Surrogate-model predictions

{"compound": "Ag(001) on B-ended ScB2(0001) (aluminium diboride structure)", "method": "ML-r²SCAN+rVV10", "remark": "this method has passed no lab check, and failed one on pairs that react", "W_sep [J m⁻²]": 2.89}
{"compound": "face-centered cubic palladium(111)/cubic ScPt3(111) interface", "method": "ML-r²SCAN+rVV10", "W_sep [J m⁻²]": 4.18}